{"compound": "amorphous silicon magnesium titanium oxide (Mg/(Si+Mg+Ti) = 0.33, Ti/(Si+Mg+Ti) = 0.18)", "method": "an ML model of a learned potential", "dens. [g/cm3]": 2.74}